amorphous Si53La31B16 oxynitride with 22% N by ML-r²SCAN+rVV10 (remark: a learned potential made the glass) -> density ρ 4.0 g/cm³
amorphous Sn-Ge-Se (35 at.% Ge and 28 at.% Se, balance Sn) by ML-r²SCAN+rVV10 (remark: a learned potential made the glass) -> density ρ 5.5 g/cm³